Surrogate-model predictions

According to ML-estimated HSE06, Si at a site normally held by Al as a nearest neighbour of Ni at an interstitial site in θ-Al2O3 (remark: shallow levels aren't counted) has a position of the +1/-1 level above the VBM of 5.84 eV.